crystal, symmetry, system, theory, remark, result
Pm-3m TiIr3(110) on C2/m In2Si2O7(110), -, -, ML-r2SCAN+rVV10 with HSE06 band edges, this method failed a lab check, electron barrier 0.9 eV
KAsO3, Amm2, -, ML-r2SCAN+rVV10, -, formation energy -1.7 eV/atom
ZnTe(110)/WS2(0001) junction, -, -, ML-r2SCAN+rVV10 with HSE06 band edges, -, valence offset (film less substrate) 0.0 eV
ScSbO4, I4_1/amd, "vacancy-mediated Sc self-diffusion, ion charge: 3, path: the easiest", ML-r2SCAN on a learned potential's paths, -, migration barrier 2.4 eV